Estimates for ideal, clean interfaces

## orthorhombic Fe3C(010) on top of orthorhombic NiSi(011)
ML-r2SCAN+rVV10 results
interfacial work of separation: 3.5 J/m2